# Values estimated by a neural network for real and hypothetical materials

Formula  Symmetry  Method  Work function [eV]
hexagonal AgSn4 (11-20) surface  #187  ML-r²SCAN  4.16